Machine-learning estimates, not calculations

compound, functional, remark, result
orthorhombic LaScO3(001)/orthorhombic CaSnO3(010) junction, estimated r2SCAN+rVV10, -, work of separation per unit area 1.84 J m⁻²
K2NiF4-type Ba2ZrS4(001)/orthorhombic Ca2Ge(001) junction, estimated r2SCAN+rVV10, -, work of separation per unit area 0.88 J m⁻²
B2 HoHg(110)/cubic ScPdSb(110) junction, estimated r2SCAN+rVV10, this method failed a lab check: work of separation, work of separation per unit area 2.15 J m⁻²
face-centered cubic Th(110)/hexagonal YCu5(0001) junction, estimated r2SCAN+rVV10, -, work of separation per unit area 2.56 J m⁻²
cubic TiRu(110)/cubic BAs(110) junction, estimated r2SCAN+rVV10, this method failed a lab check: work of separation, work of separation per unit area 3.18 J m⁻²
face-centered cubic Rh(111)/β-Mn-type Mo3Al2C(100) junction, estimated r2SCAN+rVV10, -, work of separation per unit area 4.87 J m⁻²
Zr(0001) on top of YB6(111) (calcium hexaboride structure), estimated r2SCAN+rVV10, "this method has passed no lab check, and failed one on pairs that react", interface separation energy 3.3 J m⁻²
cubic Ir(111)/rhombohedral Sr2NI(10-14) junction, estimated r2SCAN+rVV10, this method failed a lab check: work of separation, work of separation per unit area 1.8 J m⁻²
trigonal PtSe2(0001)/orthorhombic MgSiN2(100) junction, estimated r2SCAN+rVV10, this method failed a lab check: work of separation, work of separation per unit area 0.66 J m⁻²
tetragonal Cr5B3(101)/cubic SrTiO3(100) junction, estimated r2SCAN+rVV10, this method failed a lab check: work of separation, work of separation per unit area 2.88 J m⁻²
orthorhombic CrB(010)/orthorhombic FeSe2(010) junction, estimated r2SCAN+rVV10, this method failed a lab check: work of separation, work of separation per unit area 2.39 J m⁻²
inverse perovskite Ti3AlN(100)/cubic Fe4N(100) junction, estimated r2SCAN+rVV10, -, work of separation per unit area 4.18 J m⁻²